formula	method	valence band offset (film relative to the substrate) [eV]
LiNbO₂(0001) (P6₃/mmc)/GaSb(110) (F4̄3m) heterostructure	ML-r²SCAN+rVV10 with HSE06 band edges	0.3
InGaN₂(110) (Pmc2₁) [wurtzite (10-10)]/AgCd₂GaS₄(110) (Pmn2₁) heterostructure	ML-r²SCAN+rVV10 with HSE06 band edges	0.0
P63mc MgTe(10-10) on P4/ncc Sr3SiO5(100)	ML-r²SCAN+rVV10 with HSE06 band edges	1.0
ZnSe(110) (F4̄3m)/RbCaF₃(110) (Pm3̄m) heterostructure	ML-r²SCAN+rVV10 with HSE06 band edges	4.6
Y₂SiO₅(111̄) (C2/c)/SiC₂N₄(110) (Pn3̄m) heterostructure	ML-r²SCAN+rVV10 with HSE06 band edges	-0.5
MoS₂(0001) (P6₃/mmc)/Ga₄GeO₈(201̄) (C2/m) heterostructure	ML-r²SCAN+rVV10 with HSE06 band edges	4.1
I4/mmm Sr3Ti2O7(001) on I4/mcm KInTe2(211)	ML-r²SCAN+rVV10 with HSE06 band edges	-1.1
KF(100) (Fm3̄m)/GaSe(0001) (P6₃/mmc) heterostructure	ML-r²SCAN+rVV10 with HSE06 band edges	-2.5
LuNbO₄(110) (C2/c)/Ge(111) (Fd3̄m) heterostructure	ML-r²SCAN+rVV10 with HSE06 band edges	-3.6
CdZnTe₂(100) (P4̄m2) [zincblende (110)]/SnTe(110) (Fm3̄m) heterostructure	ML-r²SCAN+rVV10 with HSE06 band edges	-0.8
SnO₂(100) (P4₂/mnm)/BN(100) (F4̄3m) heterostructure	ML-r²SCAN+rVV10 with HSE06 band edges	-1.7
CdTe(110) (F4̄3m)/CaCrO₄(101) (I4₁/amd) heterostructure, fit 3	ML-r²SCAN+rVV10 with HSE06 band edges	2.6
P212121 As2O5(101) on Cmcm CaSO4(100)	ML-r²SCAN+rVV10 with HSE06 band edges	0.1
PbSe(111) (Fm3̄m)/ZnO(0001)A (P6₃mc) heterostructure	ML-r²SCAN+rVV10 with HSE06 band edges	2.2
NaN₃(011̄2) (R3̄m)/Si(110) (Fd3̄m) heterostructure	ML-r²SCAN+rVV10 with HSE06 band edges	-3.1
P42/mnm MnF2(100) on P63/mmc MoSe2(0001)	ML-r²SCAN+rVV10 with HSE06 band edges	-1.9
Cu₂CdSiTe₄(001) (I4̄2m)/SiO₂(011̄1) (P3₂21) heterostructure	ML-r²SCAN+rVV10 with HSE06 band edges	4.2
HfO₂(100) (P4₂/nmc)/BaO₂(110) (I4/mmm) heterostructure	ML-r²SCAN+rVV10 with HSE06 band edges	-0.8
LaAlO₃(110) (Pm3̄m)/Bi₂Se₃(0001) (R3̄m) heterostructure	ML-r²SCAN+rVV10 with HSE06 band edges	-1.5
Bi₂O₂Te(103) (I4/mmm)/SiGe(110) (F4̄3m) heterostructure	ML-r²SCAN+rVV10 with HSE06 band edges	-0.3
PbCl₂(100) (Pnma)/Mg₃NF₃(100) (Pm3̄m) heterostructure	ML-r²SCAN+rVV10 with HSE06 band edges	-1.1
LiOH(001) (P4/nmm)/BaSnO₃(100) (Pm3̄m) heterostructure	ML-r²SCAN+rVV10 with HSE06 band edges	-1.3
InN(0001)B (P6₃mc)/CuGaS₂(110) (I4̄2d) heterostructure	ML-r²SCAN+rVV10 with HSE06 band edges	-0.4
R-3m RbLuSe2(11-20) on R-3m CdCN2(01-12)	ML-r²SCAN+rVV10 with HSE06 band edges	0.8
ZnSnF₆(112̄0) (R3̄)/KBr(100) (Fm3̄m) heterostructure	ML-r²SCAN+rVV10 with HSE06 band edges	-4.0
BaMg₂P₂(0001) (P3̄m1)/FeSi(110) (P2₁3) heterostructure	ML-r²SCAN+rVV10 with HSE06 band edges	-0.6
PbCl₂(100) (Pnma)/Si(110) (Fd3̄m) heterostructure, fit 2	ML-r²SCAN+rVV10 with HSE06 band edges	-2.5
P-3m1 BaMg2As2(0001) on P42/mnm SnO2(100)	ML-r²SCAN+rVV10 with HSE06 band edges	3.1
NaF(100) (Fm3̄m)/SiO₂(001) (P4₁2₁2) heterostructure	ML-r²SCAN+rVV10 with HSE06 band edges	0.0
GaP(110) (F4̄3m)/YTaO₄(111̄) (P2/c) heterostructure	ML-r²SCAN+rVV10 with HSE06 band edges	3.2
F-43m BP(110) on I-42d CuGaS2(110)	ML-r²SCAN+rVV10 with HSE06 band edges	0.5
LaOF(100) (P4/nmm)/LiNbO₂(0001) (P6₃/mmc) heterostructure	ML-r²SCAN+rVV10 with HSE06 band edges	-3.4